ML-r2SCAN+rVV10 with HSE06 band edges gives Pnma LaFeO3(110) on Fm-3m K2S(111) an E_v(film) - E_v(substrate) of -0.89 eV.